README: all listed values are machine-learned estimates of what the stated method would give and should not be cited as calculations or measurements. Some random noise has been added.

This section concerns the F_O substitutional defect paired with Au occupying one Zn site at nearest-neighbour distance in ZnO (P63mc), whose defect binding energy (pair and separate parts all uncharged, positive means bound) in ML-HSE06 is 3.0 eV.
For the interfacial work of separation of Ta(110) bonded to Al2O3(100) (β-gallia structure) with F at 1/3 monolayer coverage in between (remark: not checked against measurements), ML-r2SCAN yields 0.05 J/m2.
The ML-HSE06 binding energy (drop in energy from two distant neutral defects to one neutral pair) for a defect pair in zinc-blende GaP with one Ti atom in an interstitial position next to S at an interstitial site is about 1.6 eV.
The predicted pair binding energy for a complex of an interstitial Pt atom and Cd occupying one Sn site at nearest-neighbour separation in SnO (P4/nmm) (remark: all defects neutral), using ML-HSE06, is about 0.4 eV.
What does ML-r2SCAN give for the interface segregation energy of amorphous La0.6Al0.4O1.5 on Ge(001) with a substitutional As atom at the interface (remark: an idealized interface; a learned potential made the glass)? -0.5 eV.
